Estimates for ideal, clean interfaces

Crystal & Theory & Remark & Work of separation [J m⁻²] \\
\hline
Fm-3m PaN(111) on P-3m1 SrMg2N2(0001) & estimated r²SCAN+rVV10 & this method failed a lab check: work of separation & 2.17 \\
P6/mmm LaZn5(0001) on P63/mmc Zn(0001) & estimated r²SCAN+rVV10 & - & 1.97 \\
Sc(0001) on TiO2(101) (rutile structure) & estimated r²SCAN+rVV10 & this method failed a lab check: a work of adhesion's change between two substrates & 3.55 \\
Pm-3n Mo3Si(110) on P63/mmc InSe(0001) & estimated r²SCAN+rVV10 & this method failed a lab check: work of separation & 1.81 \\
Cu(100) deposited on LaSn₃(100) & estimated r²SCAN+rVV10 & - & 2.24 \\
PdGa(100) deposited on tetragonal MoO₂(100) & estimated r²SCAN+rVV10 & - & 1.02 \\
TaS₂(0001) deposited on Pd₅B₂(100) & estimated r²SCAN+rVV10 & - & 1.61 \\
Zr(101̄1) deposited on MgBr₂(0001) & estimated r²SCAN+rVV10 & this method failed a lab check: work of separation & 0.49 \\
Sr₂Ge(100) deposited on ferroelectric orthorhombic HfO₂(100) & estimated r²SCAN+rVV10 & - & 0.9 \\
In(001) deposited on PaAs(100) & estimated r²SCAN+rVV10 & - & 1.12 \\
Pd₃Te₂(110) deposited on TaRu(111) & estimated r²SCAN+rVV10 & - & 3.67 \\
CaTiO₃(100) deposited on rhombohedral GeTe(112̄0) & estimated r²SCAN+rVV10 & - & 0.51 \\
Y₅Ge₃(0001) deposited on Nb₂AlC(0001) & estimated r²SCAN+rVV10 & - & 3.56 \\
Zr₂Si(001) deposited on TiN(100) & estimated r²SCAN+rVV10 & - & 3.25 \\
HoS(100) deposited on IrO₂(110) & estimated r²SCAN+rVV10 & - & 3.18 \\
NdSb(100) deposited on Ni₃Se₂(101̄1) & estimated r²SCAN+rVV10 & - & 1.16 \\
Pm-3m ScPd3(111) on R-3c Ti2O3(01-12) & estimated r²SCAN+rVV10 & - & 2.32 \\
Pm-3m ThRh3(110) on F-43m BAs(110) & estimated r²SCAN+rVV10 & this method failed a lab check: work of separation & 3.19 \\
Ti₃AlN(110) deposited on ScAlN₂(110) [wurtzite (10-10)] & estimated r²SCAN+rVV10 & this method failed a lab check: work of separation & 3.12 \\
Sr₃SnO(100) deposited on NdMg₂(111) & estimated r²SCAN+rVV10 & - & 1.42 \\
SrPd₂(110) deposited on Si(110) & estimated r²SCAN+rVV10 & this method failed a lab check: work of separation & 3 \\
CdTe(100) deposited on Na₂Se(110) & estimated r²SCAN+rVV10 & - & 0.46 \\
P-31m PbSb2O6(10-12) on Ibam Na3AgO2(001) & estimated r²SCAN+rVV10 & - & 1.62 \\
Mg(0001) on YAlO3(010) (orthorhombic perovskite structure) & estimated r²SCAN+rVV10 & this method failed a lab check: a work of adhesion's change between two substrates & 1.99 \\
Cd(0001) deposited on Cr₃C(010) & estimated r²SCAN+rVV10 & - & 2.82 \\
Pm-3m SrTl(110) on Fddd Ag2SO4(001) & estimated r²SCAN+rVV10 & this method failed a lab check: work of separation & 1.62 \\
Pbcn Mo2C(111) on I4/mmm NbPd3(101) & estimated r²SCAN+rVV10 & - & 4.9 \\
V₂AlC(0001) deposited on W₂C(010) & estimated r²SCAN+rVV10 & - & 5.47 \\
ZrTe₃(001) deposited on Ag(100) & estimated r²SCAN+rVV10 & - & 1.03 \\
IrO₂(100) deposited on ZnO(112̄0) & estimated r²SCAN+rVV10 & this method failed a lab check: work of separation & 1.92 \\
ZnAl₂O₄(100) deposited on K₂PtS₂(011) & estimated r²SCAN+rVV10 & - & 0.98 \\
Im-3m Nb(111) on R-3m Bi4Se3(0001) & estimated r²SCAN+rVV10 & - & 2.88 \\